A fitted model's guesses for real and hypothetical materials.

We ran ML-r2SCAN on ZnTe(001) covered by VNi$_{2}$Ga and found that its interfacial energy γ is 0.92 J/m².